Values estimated by a neural network (not simulated directly).

Calculations on tetragonal Ta2Ru5Si2P (space group P4/mbm) with ML-r2SCAN meta-GGA yield an absorption of a small sphere in water (700 to 1350 nm) of 3.78 μm²/μm³.

Calculations on hexagonal ErAuAl (space group P-62m) with ML-r2SCAN meta-GGA yield an absorption of a small sphere in water (700 to 1350 nm) of 4.94 μm²/μm³.